Estimates from a network trained on simulations for possibly hypothetical materials (not first-principles results)

| Compound | Space group | Functional | Resistivity times mean free path [×10⁻¹⁶ Ω m²] |
|---|---|---|---|
| Sr2La3Ge6Ir3Pt | Pm | ML-r²SCAN | 22 |